Estimates, from a fitted model

Each compound, then its ML-estimated formation enthalpy [eV atom⁻¹]
AuAlTe2 -0.39
NaAgS -0.70
Tb3Mn2Fe3O16 -2.3
ordered CuI0.5Br2.5 -0.37
AgAlSeCN2 -0.30
Pd16O7 -0.31
La0.9Eu0.1Pd3 [Pm-3m] -0.79
Rb2CdBr4 -1.7
Rb6P4Se3O22 -2.0
Li2BeCl4 -2.0
Ni2Pd -0.03
Tl2Ni3Se2 -0.25
DyCu2Te3Se -0.74
Zn3BN3 -0.43
Rb3Ga2Cl9 -1.8
Rh2Br6 -0.59
Cr1.53Fe0.47O3 [R-3c] -2.2
ScCu2B6O7 -1.9
SbF5 -2.3
ZrFe -0.19
Rb0.6K1.4PtCl6 -1.4
Sr2Te3O8 -1.9
Gd2TiO5 [P4/n] -3.7
CaMg(ZrO3)2 -3.6
VTe3F17 -2.3
GdAuBr6 -1.1
EuPPdAu -0.9
Pr3Ga4Cl [I4/mcm] -1.1
SrSiF6 -3.8
EuBr3 -2.0
Fe2TeO2 -1.1
PC 0.12